Estimates, from a fitted model

Columns: ML-estimated specific resistance [μΩ cm]; ML-estimated enthalpy of formation from the elements [eV per atom]
V2SbC, 49.9 -0.39
sodium thallium molybdenum selenide Na1.75Tl0.05Mo6Se6, 125 -0.68
neodymium palladium boride Nd2Pd7B3, 39.1 -0.65
tetragonal manganese iron arsenide MnFe2As2 (space group I4/mmm, #139), 361 -0.24
intermetallic Pd3Bi2, 48.9 -0.31
cubic intermetallic Ni0.99Cu0.01 (space group Fm-3m, #225), 4.48 -0.01
intermetallic Mg2PdAu6, 9.6 -0.37
Dy(NiGe)2, 40.9 -0.69